The following values are all machine-learning estimates of the named functional's results, rather than calculations or measurements. Some random noise has been added.

We report the ML-predicted HSE06 hybrid DFT E<sub>bind</sub> for neutral pair from neutral constituents (positive = bound) for C<sub>i</sub>–N<sub>i</sub> in cuprite (Cu<sub>2</sub>O) as 2.8 eV.
If you need the complex binding energy (isolated defects minus complex) for neutral pair from neutral constituents for an oxygen interstitial next to a substitutional bismuth impurity at the oxygen site (O_i–Bi_O) in ZnO, ML-predicted HSE06 hybrid DFT gives about 2.36 eV.
Question: For a complex of a Sb dopant on a C site and a Zn dopant on a Si site in 3C-SiC (F-43m), what is the complex binding energy for neutral defects (isolated defects minus complex) in ML-predicted HSE06 hybrid DFT? Answer: 2.94 eV.
The ML-predicted HSE06 hybrid DFT result for the complex binding energy for neutral defects (positive means attraction) of Sn on La's site next to interstitial Nb in hexagonal La2O3 (P-3m1) is 2.32 eV.
The ML-predicted HSE06 hybrid DFT pairing energy (neutral defects, energy released on pairing) for the Al-Bi pair (Al_B–Bi_As) in cubic boron arsenide is about -0.3 eV.
Note on the complex formed by F incorporated on the O sublattice and Ru at an interstitial site (F_O–Ru_i) in C-type scandium(III) oxide: pair binding energy (isolated defects minus complex) for neutral defects with ML-predicted HSE06 hybrid DFT is -0.2 eV.
The Eb (neutral defects, energy cost of separating the pair) obtained with ML-predicted HSE06 hybrid DFT for S on O's site next to Si on Ge's site in rutile GeO2 (P42/mnm) is 0.4 eV.
The E_bind for neutral defects (energy released on pairing) that ML-predicted HSE06 hybrid DFT assigns to Pt at an interstitial site adjacent to Co at an interstitial site in zinc-blende boron nitride is 3.9 eV.
